Predictions of a model fitted to DFT for known or invented materials (not simulated directly).

Formula  Method  Remark  Hole barrier from the first layer into the second [eV]
NaTaO3/K0.5Ag0.5NbO3 heterostructure, coherently strained to (001)-oriented KNbO3  an ML model of a dielectric-dependent hybrid with spin–orbit coupling  this method failed a lab check  -0.5
β-In0.25Ga1.75O3/β-Al1.25In0.25Ga0.5O3 on β-Al0.75In0.5Ga0.75O3(001)  an ML model of a dielectric-dependent hybrid with spin–orbit coupling  this method failed a lab check  0.2
NaTaO3/SrHf0.25Ti0.75O3 heterostructure, coherently strained to (001)-oriented SrZr0.75Ge0.25O3  an ML model of a dielectric-dependent hybrid with spin–orbit coupling  this method failed a lab check  -0.2
β-Al0.25In0.5Ga1.25O3/β-(In0.125Ga0.875)2O3 heterostructure, coherently strained to (001)-oriented β-Ga2O3  an ML model of a dielectric-dependent hybrid with spin–orbit coupling  this method failed a lab check  0.2
BiSc0.5In0.5O3/SrTiO3 heterostructure, coherently strained to (001)-oriented NdScO3  an ML model of a dielectric-dependent hybrid with spin–orbit coupling  this method failed a lab check  0.5
La0.5Y0.5ScO3/PbHf0.5Ti0.5O3 heterostructure, coherently strained to (001)-oriented K0.5Na0.5Nb0.5Sb0.5O3  an ML model of a dielectric-dependent hybrid with spin–orbit coupling  this method failed a lab check  -0.9
BiAlO3/La0.5Bi0.5Al0.25Sc0.75O3 heterostructure, coherently strained to (001)-oriented SrTiO3  an ML model of a dielectric-dependent hybrid with spin–orbit coupling  this method failed a lab check  -0.2
NaSbO3/SrSnO3 heterostructure, coherently strained to (001)-oriented GdScO3  an ML model of a dielectric-dependent hybrid with spin–orbit coupling  this method failed a lab check  0.0
β-Al1.25In0.5Ga0.25O3/β-(In0.125Ga0.875)2O3 heterostructure, coherently strained to (−201)-oriented β-Al1.5Ga0.5O3  an ML model of a dielectric-dependent hybrid with spin–orbit coupling  this method failed a lab check  0.0
K0.5Na0.5Nb0.5Sb0.5O3/PbHf0.5Ti0.5O3 heterostructure, coherently strained to (001)-oriented Sr0.5Pb0.5Zr0.25Sn0.75O3  an ML model of a dielectric-dependent hybrid with spin–orbit coupling  this method failed a lab check  -1.1
β-Al1.25In0.5Ga0.25O3/β-Al1.5In0.25Ga0.25O3 heterostructure, coherently strained to (010)-oriented β-Al0.75In0.5Ga0.75O3  an ML model of a dielectric-dependent hybrid with spin–orbit coupling  this method failed a lab check  0.0
Ba0.5Sr0.5ZrO3/Y0.5Bi0.5Al0.25Sc0.75O3 heterostructure, coherently strained to (001)-oriented SrZrO3  an ML model of a dielectric-dependent hybrid with spin–orbit coupling  this method failed a lab check  -1.2